ML-DFT-r2SCAN gives In4TiSi2O9F6 [Cmcm] a transverse sound speed of 3.44 km/s.

ML-r2SCAN+rVV10 predicts that KTbS2 [R-3m] (at 300 K) has a tunnelling percent of conductivity of 1.4.